Estimates, from a fitted model

# ML-estimated highest phonon frequency [meV]; ML-estimated mean atomic volume [Å³]
Dy2SO6 140 12.06
AlPrS$_3$ 55.2 20.7
ZnAl$_6$Br$_{10}$ 57.5 30.0
MnTb$_2$Na$_2$H$_6$O$_9$ 316 9.87
LiAlH$_2$CeO$_5$ 240 10.22
LiGe$_4$N$_5$ 108 11.91
Br$_4$PdRb$_2$ 29.8 37.0
ZnBr 33.6 27.4
Zn$_{0.3}$C$_{0.7}$ 262 13.90
NiNaSbS$_3$ 45.0 20.8
Rb2SeBr6 (Fm-3m) 27.7 32.3
Ba$_{0.95}$GaGePb$_{0.05}$F 36.6 22.1
EuPd2Si1.7P0.3 48.1 17.50
SnRb$_2$F$_6$ 69.8 16.94
LaVZn2C2O8 178 11.73
RbAs$_8$ 35.4 27.6
GaLi$_2$Mg$_3$O$_8$ 95.1 9.83
KSeCO 218 22.0
Y$_{0.99}$Ca$_{0.01}$CrO$_3$ 87.1 10.89
Gd$_3$BW$_{0.03}$S$_{2.97}$O$_3$ 123 16.92
Cd$_{0.16}$Fe$_{0.84}$Cu$_2$GeSe$_4$ 33.8 21.9
GaSb$_{0.98}$P$_{0.02}$ 33.8 28.3
LiLaMo2O8 116 13.61
Rb$_2$NaMnC$_6$N$_6$ 264 18.83
Tl$_3$Sb$_2$Cl$_9$ 35.7 29.7
TmNiSb$_{0.5}$Bi$_{0.5}$ 24.5 21.0
Tl$_2$S$_3$ 47.9 25.8
RhNa$_2$S$_2$ 44.5 19.32
Na3Ga5PbWO13 112 14.53
SbAgC$_2$ 157 18.18
ZnN$_2$ 209 12.82
MnCa$_2$SbO$_6$ 89.2 11.72